Neural-network predictions for known or invented materials (not calculations):

ML-r2SCAN gives PtZn$_{7}$Rh$_{3}$ in P3m1, trigonal a ρλ of 15.7 ×10⁻¹⁶ Ω m².

ML-r2SCAN predicts that Rb2PbO2 in P-1 has a 44 component of the elastic stiffness tensor in Voigt notation of 11.7 GPa.

ML-r2SCAN+rVV10 and r2SCAN predicts that AlCdSbS in R3m, rhombohedral has a ⟨ħω_LO⟩ of 33.4 meV.

ML-r2SCAN predicts that Sr$_{2}$As$_{2}$SeO$_{3}$F$_{2}$ in P1, triclinic (at 300 kelvin) has a κ$_{ph}$ of 1.41 W m-1 K-1.

ML-r2SCAN gives Y2MnIr in C2/m a wavelength of the dip in reflectivity of 490 nm.

ML-r2SCAN shifted to the HSE06 gap gives Rb2SrBi2O7 in I4/mmm a birefringence (λ = 589 nm) of 0.095.

ML-r2SCAN predicts that PtIrB in Fdd2, orthorhombic has a DOS at E$_{F}$ with SOC of 0.448 per eV per atom.

ML-HSE06 gives PaNdO$_{4}$ in I4$_{1}$/amd, tetragonal (remark: 4f levels left out) a predicted band gap with SOC of 4.43 eV.

ML-r2SCAN predicts that CdCs$_{3}$H$_{5}$ in I4$_{1}$md, tetragonal (at 300 kelvin) has an off-diagonal contribution to lattice thermal conductivity in percent of 19.1.

ML-r2SCAN predicts that Pa$_{2}$CaLi$_{3}$O$_{9}$ in P-1, triclinic has a Debye temperature T$_{D}$ of 386 K.

ML-r2SCAN+rVV10 gives Hg$_{2}$LiCsCl$_{6}$ in R-3, rhombohedral a predicted lowest direct bandgap including spin-orbit interaction of 3.09 eV.

ML-r2SCAN predicts that Ti$_{9}$Y$_{5}$TbSe$_{8}$ in C2/m, monoclinic has a lowest plasmon excitation energy of 17.5 eV.

ML-r2SCAN predicts that W3CrFe4Ru4 in Pmn21 has a largest atomic magnetic moment of 2.79 Bohr magnetons.

ML-r2SCAN gives Mn$_{3}$RhY$_{3}$Si$_{2}$ in P-62m, hexagonal an interband contribution to ε$_{2}$ at 5 eV of 7.86.

ML-r2SCAN gives Sc6Te3Se2S in C2/m an A^U of 0.83.

ML-r2SCAN + spin-orbit coupling predicts that Rb2PbSnCl6 in R3 has a spin-splitting parameter α of the valence band of 0.3392 eV Å.